# Surrogate-model predictions for known or invented materials (not first-principles results)

| Compound | Space group | Case | Functional | Remark | Result |
|---|---|---|---|---|---|
| Sr7BaSi4O16 | P-1, triclinic | Si–Sr exchange defect, charge: 0 | ML-r2SCAN | - | swap energy ΔE_swap for two nearby atoms 5.88 eV |
| amorphous germanium-antimony-oxygen (41 at.% Ge, 18 at.% Sb and 41 at.% O) | - | - | ML-r2SCAN+rVV10 | a learned potential made the glass | mass density 5.08 g/cm3 |
| Zn2V2O7 (zinc pyrovanadate) | C2/m, monoclinic | - | ML-r2SCAN | - | ε(0) 23.8 |
| Gd6BeI12 | R-3 | - | ML-HSE06 | - | predicted electronic band gap 0.69 eV |
| ordered Ga0.875In0.0625Al0.0625 | P4/mmm, tetragonal | - | ML-r2SCAN | - | bulk modulus B0 58 GPa |
| Ag2La4N | C2/m, monoclinic | - | ML-PBEsol | - | ρ(300 K) 123 micro-ohm cm |
| Zr2Si–AlGaAs2(110) interface | - | - | ML-r2SCAN with HSE06 band edges | this method failed a lab check | Schottky barrier Φn 0.72 eV |
| LuS(100) on Ni2Si(001) | - | - | ML-r2SCAN+rVV10 | this method failed a lab check | work of separation 2.47 J m-2 |